Estimates, from a fitted model

compound | ML-estimated lattice thermal conductivity [W/mK]
AgBiO2 is 3.2
ZrCo0.87Ir0.13Sb is 10
Pt2Mg2Ca is 3.2
Tb7PbBi4 is 1.9
Ga4S3 (Pnnm, orthorhombic) is 3.2
MoSe1.52Te0.48 is 15
Ca2MnSb2 is 1.7
PCoBi is 7.3
Na1.84As0.1Se1.16 is 0.72
CaAu0.6Cu0.4As is 1.6
KScSe2 (R3m, rhombohedral) is 3.3
Zn2Ca3Sb6Cd4 is 1.2
Fe2La5Sb6 is 1.9
Mg3Os (P42/mnm) is 3.3
Sn2Ni3Se2 is 2.1
LuAuIn is 3.6
GaSb0.78Bi0.22 (F-43m, cubic) is 7.5
Mo2Fe2BaAs6 is 3.9
SnFeAs2 is 3.6
In2Mg5Sb6 is 1.6
Co1.2Cr1.8C is 11
Fe0.01In0.99GeTe3 is 1.0
EuO2 is 6.8
TiLu2O5 (P21/c, monoclinic) is 4.0
Ca5B2Sb6 is 1.6
LaSr5P3 is 1.9
In2Ca5As6 (Pbam, orthorhombic) is 1.5
La0.02Ce0.98Ni1.712P2 is 5.1
CoSi0.99Ge0.01 is 10
CsS3TbZn is 1.6
AgIn0.92Ga0.08Te2 is 1.1
Cd3CaP4Ge is 1.6